Neural-network predictions for materials that may not exist (not calculations)

monoclinic Cd$_{2}$MgTe$_{3}$ (Cc), point defect Li$_{Cd}$, in the growth that favours it most by ML-r2SCAN+rVV10 with HSE06 band edges (remark: further charges may be stable) -> defect formation energy at the valence band maximum (q = +1) 1.34 eV
cubic BeHg$_{3}$Te$_{4}$ (P$\bar{4}$3m), point defect F$_{Te}$, in the growth that favours it most by ML-r2SCAN+rVV10 with HSE06 band edges (remark: further charges may be stable) -> defect formation energy at the valence band maximum (q = +1) 1.71 eV